Estimates, from a fitted model

Columns: ML-estimated bulk modulus B [GPa]; ML-estimated formation energy [eV per atom]; ML-estimated Debye temperature Θ_D [kelvin]; ML-estimated Young's modulus [GPa]; ML-estimated atomic volume [Å³]
EuGa$_6$: 55 -0.36 260 76 20.7
Ni$_3$Sb$_{0.89}$S$_{0.11}$: 167 -0.24 320 159 12.86
Bi$_4$BrHoO$_{10}$Se: 67 -1.6 240 75 16.28
B$_{12}$Na: 171 -0.13 1100 337 8.02
CrHSe2: 43.0 -0.50 260 61 17.57
AlCuP: 96 -0.44 410 126 15.35
Ge$_2$O$_{12}$S$_3$: 41.9 -1.6 450 87 12.56
Zn(BrO3)2: 20.8 -0.36 240 37.6 14.84